Surrogate-model predictions

ML-r2SCAN+rVV10 run on Y(0001) on Ni2Si(101) (Co2Si structure) (remark: this method has passed no lab check, and failed one on pairs that react) finished: ideal work of separation = 3.63 J m-2
ML-r2SCAN+rVV10 run on cubic YSb(100) deposited on cubic SrS(100) (remark: this method failed a lab check: work of separation) finished: ideal work of separation = 1.07 J m-2
ML-r2SCAN+rVV10 run on Im-3m Ta(111) on P4/mmm MnPt(110) finished: ideal work of separation = 4.22 J m-2
ML-r2SCAN+rVV10 run on orthorhombic TiGe2(001) deposited on tetragonal PdHg(110) finished: ideal work of separation = 2.13 J m-2
ML-r2SCAN+rVV10 run on bcc Mo(111) deposited on trigonal Se(10-10) (remark: this method failed a lab check: work of separation) finished: ideal work of separation = 3.59 J m-2
ML-r2SCAN+rVV10 run on hexagonal Nb3Se4(10-10) deposited on L21 Co2FeAl(111) finished: ideal work of separation = 2.36 J m-2
ML-r2SCAN+rVV10 run on Pa-3 MgTe2(100) on R-3m AgScO2(01-12) finished: ideal work of separation = 0.57 J m-2
ML-r2SCAN+rVV10 run on hexagonal MnBi(10-10) deposited on hexagonal BaAgP(10-12) (remark: this method failed a lab check: work of separation) finished: ideal work of separation = 1.08 J m-2
ML-r2SCAN+rVV10 run on cubic SrPd2(100) deposited on hexagonal YCu5(10-10) finished: ideal work of separation = 2.54 J m-2
ML-r2SCAN+rVV10 run on hexagonal Sc5Si3(0001) deposited on hexagonal Sr3GaN3(0001) (remark: this method failed a lab check: work of separation) finished: ideal work of separation = 2.56 J m-2
ML-r2SCAN+rVV10 run on cubic InP(111)B deposited on cubic Mg2Sn(111) finished: ideal work of separation = 1.34 J m-2
ML-r2SCAN+rVV10 run on orthorhombic Nb2C(201) deposited on cubic NaBr(100) (remark: this method failed a lab check: work of separation) finished: ideal work of separation = 0.52 J m-2
ML-r2SCAN+rVV10 run on Fd-3m NdPt2(100) on F-43m ZnS(110) (remark: this method failed a lab check: work of separation) finished: ideal work of separation = 1.69 J m-2
ML-r2SCAN+rVV10 run on orthorhombic MgTi2O5(001) deposited on cubic antiperovskite Ca3PN(100) finished: ideal work of separation = 1.94 J m-2
ML-r2SCAN+rVV10 run on β-Ta2N(11-2-1) deposited on C15 YPt2(111) finished: ideal work of separation = 3.94 J m-2
ML-r2SCAN+rVV10 run on Immm Na2PtO2(001) on P42/mnm MgSb2O6(100) finished: ideal work of separation = 1.5 J m-2
ML-r2SCAN+rVV10 run on Fm-3m Co2MnGa(110) on Pm-3m KMgF3(110) (remark: this method failed a lab check: work of separation) finished: ideal work of separation = 0.81 J m-2
ML-r2SCAN+rVV10 run on orthorhombic Mo2C(101) deposited on orthorhombic Mg2SiO4(100) (remark: this method failed a lab check: work of separation) finished: ideal work of separation = 1.62 J m-2
ML-r2SCAN+rVV10 run on rhombohedral BiAlO3(11-20) deposited on cubic GaSb(110) finished: ideal work of separation = 0.97 J m-2
ML-r2SCAN+rVV10 run on Cmcm LaRh(010) on Cmcm V2B3(111) finished: ideal work of separation = 2.47 J m-2
ML-r2SCAN+rVV10 run on Fm-3m Pb(111) on Fm-3m K2PdCl6(111) (remark: this method failed a lab check: work of separation) finished: ideal work of separation = 0.72 J m-2
ML-r2SCAN+rVV10 run on Fm-3m Al(111) on I4/mmm Bi2O2Te(112) (remark: this method failed a lab check: work of separation) finished: ideal work of separation = 0.86 J m-2
ML-r2SCAN+rVV10 run on orthorhombic PtSi(101) deposited on hexagonal CdS(0001)A (remark: this method failed a lab check: work of separation) finished: ideal work of separation = 1.12 J m-2
ML-r2SCAN+rVV10 run on trigonal Ti3O(10-11) deposited on tetragonal HfO2(001) (remark: this method failed a lab check: work of separation) finished: ideal work of separation = 2.5 J m-2
ML-r2SCAN+rVV10 run on I4/mmm TiH2(101) on P63/mmc CuScO2(11-22) (remark: this method failed a lab check: work of separation) finished: ideal work of separation = 1.69 J m-2